Properties predicted by machine learning for materials that may not exist (not first-principles results).

## intermetallic Y3Pt26 (P-3m1, #164)
ML-r²SCAN results
formation enthalpy: -0.43 eV per atom

## titanium technetium oxide (Ti15TcO32) (I-42m, #121), neutral O monovacancy, oxygen chemical potential at its upper limit
ML-r²SCAN results
energy of formation: 3.56 eV

## Ba2In2TiSi2O9(KO4) (P-1)
ML-HSE results
estimated electronic band gap: 2.14 eV

## BaYSi2Ru3 (P-3m1, #164)
ML-r²SCAN results
estimated electronic band gap: 0.00 eV